Machine-learning estimates (not simulated directly)

With ML-r2SCAN+rVV10, we obtain for InSiAsO₆ (space group P312) an effective mass of electrons of 0.3 m_e. Calculations on Y₃TaZn₂MoN₈ (space group R3̄m) with ML-HSE06 with spin-orbit coupling where it matters, over all directions yield an effective mass of electrons of 0.5 m_e. With ML-DFT-r2SCAN, we obtain for PbSrZr₂O₆ (space group P4/mmm) an effective mass of electrons of 0.4 m_e. With ML-r2SCAN+rVV10, we obtain for (H₃O)Nd(SO₄)₂ (space group P2₁/c) an effective mass of electrons of 4 m_e. Calculations on Ag4HgSi2S7 (space group Cc) with ML-HSE06 with spin-orbit coupling where it matters, over all directions yield an effective mass of electrons of 0.28 m_e. With ML-r2SCAN+U, we obtain for ScAlBi₂F₁₂ (space group Pc) an effective mass of electrons of 1.9 m_e. Calculations on Ca₂MgTeO₆ (space group I4/m) with ML-DFT-r2SCAN yield an effective mass of electrons of 0.5 m_e. With ML-DFT-r2SCAN, we obtain for KTlCdF₄ (space group I4mm) an effective mass of electrons of 0.8 m_e. Calculations on Tl₂TaSCl₅ (space group I4mm) with ML-r2SCAN+rVV10 yield an effective mass of electrons of 1.3 m_e. Calculations on MnScInTe₃ (space group Pnn2) with ML-r2SCAN+rVV10 yield an effective mass of electrons of 1.4 m_e. Calculations on KNaCaBr4 (space group Imma) with ML-r2SCAN+rVV10 yield an effective mass of electrons of 0.4 m_e. Calculations on Na2LaTcN4 (space group Pmn21) with ML-DFT-r2SCAN yield an effective mass of electrons of 2.5 m_e. With ML-DFT-r2SCAN, we obtain for Cs₂CaTi₂ZnO₇ (space group P2₁) an effective mass of electrons of 3 m_e. Calculations on KTl₂Hg₁₀Cl₂₄ (space group P2₁) with ML-r2SCAN+rVV10 yield an effective mass of electrons of 8 m_e. With ML-r2SCAN, over all directions, we obtain for Sr₄Sm₄Y₃AlO₁₆ (space group P4mm) an effective mass of electrons of 0.6 m_e. With ML-DFT-r2SCAN, we obtain for BaSrSmSbO6 (space group F-43m) an effective mass of electrons of 0.4 m_e. Calculations on LaPuO2Br2 (space group P4mm) with ML-r2SCAN+rVV10 yield an effective mass of electrons of 7 m_e. With ML-DFT-r2SCAN, we obtain for NaLaZnO3 (space group C2/m) an effective mass of electrons of 0.5 m_e. Calculations on O₁₁H₈Br₂N₄ (space group Cc) with ML-r2SCAN+rVV10 yield an effective mass of electrons of 9 m_e. Calculations on Gd2Si2O7 (space group Fd-3m) with ML-DFT-r2SCAN yield an effective mass of electrons of 4 m_e. Calculations on C16H16I2O2S (space group P1) with ML-r2SCAN+rVV10 yield an effective mass of electrons of 6 m_e. With ML-HSE06 with spin-orbit coupling where it matters, over all directions, we obtain for MgTaIn₃GeN₆ (space group I4̄2m) an effective mass of electrons of 0.4 m_e. Calculations on Ba₄Ga₂O₇ (space group P2₁) with ML-r2SCAN+rVV10 yield an effective mass of electrons of 0.4 m_e. Calculations on TiMnIn₃TeO₁₁ (space group P1) with ML-r2SCAN+U yield an effective mass of electrons of 3 m_e.